Compound, Space group, Case, Method, Remark, Result
LaH₂₄C₂₄N₆Cl₂O₈, P1̄, -, ML-r²SCAN+rVV10, -, conduction-band effective mass 14.7 m0
silver(II) fluoride (AgF₂), Cmc2₁, "Se on the F site (Se_F), Δμ at the growth limit of lowest defect ΔH_f", ML-r²SCAN with HSE06 band edges, further charges may be stable, defect formation energy E^f for a mid-gap Fermi level 2.73 eV
RbScO2, P63/mmc, (11-20) surface, an ML model of the study of adsorption in HSE06+D4 (starting from r²SCAN's structures), -, E_ads of CO (HSE06+D4) -0.92 eV
S₅₈As₂₄Si₁₈ glass, -, -, ML-HSE06, a learned potential made the glass, predicted bandgap energy with band tails omitted 3.05 eV
platinum containing dissolved nitrogen at 700 kelvin, -, -, ML-r²SCAN, -, Gibbs energy of GB segregation -0.35 eV
Rh2Zn13, P-1, -, ML-r²SCAN+rVV10, without LO-TO splitting, highest Γ-point phonon frequency 250 cm⁻¹
Zr₄Al₂Fe₃Si₅(012), Pmmm, -, ML-r²SCAN, -, vacuum work function 4.10 eV
ReZrCe, P6̄2m, -, ML-r²SCAN, -, modulus of rigidity 36.2 GPa
"junction between CdS₁₋ₓTeₓ (x = 0.25) and InₓAl₁₋ₓAs (x = 0.8125), (001) orientation, at the in-plane lattice constant of InP", -, -, ML-HSE06 + spin-orbit coupling, this method failed a lab check, conduction-band edge of the second layer above that of the first layer 0.01 eV
In0.625Ga0.375As0.125P0.875/Al0.4375Ga0.5625As on InP(001), -, -, ML-HSE06 + spin-orbit coupling, this method failed a lab check, conduction-band edge of the second layer above that of the first layer 0.30 eV
"junction between Cd₀.₂₅Mg₀.₇₅S₀.₅₆₂₅Te₀.₄₃₇₅ and AlₓGa₁₋ₓSb (x = 0.6875), (001) orientation, at the in-plane lattice constant of GaSb", -, -, ML-HSE06 + spin-orbit coupling, this method failed a lab check, valence-band edge of the first layer above that of the second layer -1.43 eV
post-aragonite barium carbonate, -, F on the O site (F_O), ML-r²SCAN with HSE06 band edges, further charges may be stable, (0/+1) charge transition level above the VBM 3.54 eV
LiNb₃SnSb₄, P3̄m1, -, ML-r²SCAN+rVV10, -, bulk modulus B_0 76 GPa
Zn₂NiIn₃, R3̄m, -, ML-r²SCAN, -, predicted band gap E_g 0.00 eV
MgZnS₂, I4̄2d, "paired Mg-on-Zn and Zn-on-Mg antisites, charge: 0", ML-r²SCAN+rVV10, -, total energy change on exchanging the positions of two nearby atoms 0.02 eV
CaPt₂Zn₂, Fddd, -, ML-r²SCAN, -, ΔH_f -0.72 eV per atom